A fitted model's guesses for known or invented materials (not calculations):

[ML-r2SCAN+rVV10] CdRh2 (space group R-3m): atomisation energy per atom = 4.27 eV atom⁻¹
[ML-r²SCAN] La2Ga5Cu9Ni3Pt3 (space group C2/m): atomisation energy per atom = 4.43 eV atom⁻¹
[ML-r²SCAN] Mg3P4Rb2Si (space group C222): atomisation energy per atom = 3.19 eV atom⁻¹
[ML-r²SCAN] C2KN3 (space group P-3m1): atomisation energy per atom = 5.28 eV atom⁻¹
[ML-r²SCAN] Ba2Pt6GaP (space group R-3m): atomisation energy per atom = 5.29 eV atom⁻¹
[ML-r2SCAN+rVV10] ORbSe2U (space group P21/m): atomisation energy per atom = 5.09 eV atom⁻¹
[ML-r2SCAN+rVV10] Au2Ba6Pt2Sb6Si (space group Amm2): atomisation energy per atom = 4.23 eV atom⁻¹
[ML-r²SCAN] Mo6NpSe8 (space group P-3): atomisation energy per atom = 4.69 eV atom⁻¹
[ML-r²SCAN] Au3Ga3Sr (space group Pmmn): atomisation energy per atom = 3.46 eV atom⁻¹
[ML-r²SCAN] Ca2Pt9Zn (space group Cmmm): atomisation energy per atom = 5.37 eV atom⁻¹
[ML-r²SCAN] Fe4ZnAl3 (space group Pmmm): atomisation energy per atom = 4.00 eV atom⁻¹
[ML-r²SCAN] FeNi15As4 (space group P21/m): atomisation energy per atom = 4.43 eV atom⁻¹
[ML-r2SCAN+rVV10] ordered Mg0.25Zn0.75S (space group I-42m): atomisation energy per atom = 3.51 eV atom⁻¹
[ML-r2SCAN+rVV10] BaCl9Cs4I15Lu6 (space group R-3c): atomisation energy per atom = 3.95 eV atom⁻¹
[ML-r²SCAN] AgO6S2Sc (space group Pnma): atomisation energy per atom = 4.79 eV atom⁻¹
[ML-r²SCAN] AuCu6In (space group P-6m2): atomisation energy per atom = 3.63 eV atom⁻¹